Predictions of a model fitted to DFT (not first-principles results).

compound  method  remark  energy of formation (E_form) [eV per atom]
Y₉Ge₁₆Se₇₅ glass  ML-r2SCAN+D3  a learned potential made the glass  -0.28